Neither calculated nor measured, every value below is a machine-learned model's estimate of what the named method would find. Some random noise has been added.

Estimated binding energy (drop in energy from two distant neutral defects to one neutral pair) for monolayer MoS2 containing C on the Mo sublattice and an added Zr atom on top of the layer as nearest neighbours (ML-HSE06): 5.9 eV.
Using ML-HSE06, we find that the pair binding energy (neutral charge states, negative if unbound) for Se occupying one As site with one Ru atom in place of a host In atom as its nearest neighbour in InGaAs2 (P-4m2) is about -0.19 eV.
The predicted pair binding energy for one Pt atom in place of a host Ga atom and S on the As sublattice in adjacent positions in the zinc-blende GaAs lattice (remark: all defects neutral), using ML-HSE06, is about 0.67 eV.
The ML-HSE06 value of the binding energy (energy released when two neutral defects form a neutral pair) for the Te_O substitutional defect adjacent to the Sn_Sr substitutional defect in tetragonal SrTiO3 is 1.2 eV.
ML-HSE06 predicts the defect-pair binding energy for an empty Zr lattice site and a single Ta atom replacing Zr on neighbouring sites in monoclinic ZrO2 (remark: all defects neutral) to be 3.6 eV.
Using ML-HSE06, we find that the neutral binding energy (referenced to the two isolated neutral defects, positive if pairing is favoured) for the nearest-neighbour configuration of substitutional La on the Si site and B at an interstitial site in 4H-SiC is 2.96 eV.
For the Se_S substitutional defect with one Zr atom in an interstitial position as its nearest neighbour in zinc-blende ZnS, the ML-HSE06 pair dissociation energy (energy needed to split the neutral pair into isolated neutral defects) is 0.4 eV.
Our ML-HSE06 estimate of the defect-pair binding energy (all species neutral, positive for attraction) for interstitial Au paired with the Sr-on-Ti substitution at nearest-neighbour distance in rutile TiO2 is about 1.9 eV.
At the ML-HSE06 level, the defect-pair binding energy for the Ba-on-Si substitution paired with the V_Si defect at nearest-neighbour distance in 3C-SiC (remark: all defects neutral) is 4.0 eV.
At the ML-HSE06 level, the pair binding energy (energy of the isolated neutral defects minus that of the neutral pair) for a complex of an extra Ta atom between lattice sites and Sc substituting for Sn at nearest-neighbour separation in SnO2 is about 3.9 eV.
When substitutional P on the La site adjacent to Al at an interstitial site in LaAlO3 (R-3c) is treated with ML-HSE06, the binding energy (drop in energy from two distant neutral defects to one neutral pair) is about 4.93 eV.
Entry for an interstitial W atom with the Zn-on-C substitution as its nearest neighbour in C: ML-HSE06 pair dissociation energy (energy needed to split the neutral pair into isolated neutral defects) = about 5.87 eV.
Checked the ML-HSE06 binding energy (energy released when two neutral defects form a neutral pair) for quartz-type GeO2 with Bi substituting for O sitting right next to one Pd atom in an interstitial position and got 3.37 eV.
Question: For TiO2 (P42/mnm) containing Sc at an interstitial site and Sr occupying one Ti site as nearest neighbours, what is the pair binding strength (energy by which the neutral pair lies below its separate neutral constituents) in ML-HSE06? Answer: about 4.49 eV.
